At the ML-r²SCAN level, TiSi2-type RuAl2 (001) shows an estimated E_gap at the surface of 0.00 eV.